Output of a DFT surrogate for known or invented materials:

Q: What does ML-r2SCAN give for Zn2Ga9Sn [P4/mmm]?
A: The lightness (L*) is 96.8.

Task: estimate the ML-r2SCAN result for Pd9PrP2 [R-3m, #166].
Answer: lightness (L*) 78.4

Task: estimate the ML-r2SCAN result for GaWTi2 [P4/mmm, #123].
Answer: lightness (L*) 78.4

Q: What does ML-r2SCAN give for Au4Mn2Zr [I4/mmm, #139]?
A: The lightness (L*) is 77.1.

Q: What does ML-r2SCAN give for Ho4NiPt3 [Pm]?
A: The lightness (L*) is 76.5.

Q: What does ML-r2SCAN give for In2Pt5Ba [Immm, #71]?
A: The lightness (L*) is 81.6.

Q: What does ML-r2SCAN+rVV10 give for Nd3FeO [Pm-3m]?
A: The lightness (L*) is 80.3.

Task: estimate the ML-r2SCAN result for Pd2Hg8Ga8YLa6 [P2_1/m, #11].
Answer: lightness (L*) 79.9

Q: What does ML-r2SCAN give for Ti2TaPd [P4/mmm]?
A: The lightness (L*) is 81.6.

Task: estimate the ML-r2SCAN result for TlCdAc2 [Fm-3m, #225].
Answer: lightness (L*) 82.3

Task: estimate the ML-r2SCAN result for Pt3RhLa2 [Cm, #8].
Answer: lightness (L*) 78.0

Task: estimate the ML-r2SCAN result for Y4Pd3Zn [Pmm2].
Answer: lightness (L*) 77.9

Task: estimate the ML-r2SCAN result for AgY [Pm-3m, #221].
Answer: lightness (L*) 69.0

Q: What does ML-r2SCAN give for Zr2CrB6 [P6/mmm]?
A: The lightness (L*) is 74.4.

Q: What does ML-r2SCAN+rVV10 give for InBa2GeAs [P2_1/m, #11]?
A: The lightness (L*) is 66.5.

Task: estimate the ML-r2SCAN result for Mo2V5Nb [I4/mmm, #139].
Answer: lightness (L*) 81.2

Task: estimate the ML-r2SCAN+rVV10 result for InPo2 [I4mm].
Answer: lightness (L*) 78.4

Task: estimate the ML-r2SCAN result for LaSnAs2S2 [Imm2, #44].
Answer: lightness (L*) 69.3

Task: estimate the ML-r2SCAN result for Ga3C2N6 [I4/mmm].
Answer: lightness (L*) 46.2

Task: estimate the ML-r2SCAN result for AlCaPtNi [P4mm, #99].
Answer: lightness (L*) 80.8

Q: What does ML-r2SCAN give for GeNb3S6 [P6_322, #182]?
A: The lightness (L*) is 69.9.

Task: estimate the ML-r2SCAN result for Ir2Ru2Ni [Pmmm, #47].
Answer: lightness (L*) 89.6

Q: What does ML-r2SCAN give for Sn3Mn7BC [Cmmm, #65]?
A: The lightness (L*) is 76.7.

Q: What does ML-r2SCAN give for GaAg4Ca2Si3 [P-4m2, #115]?
A: The lightness (L*) is 77.6.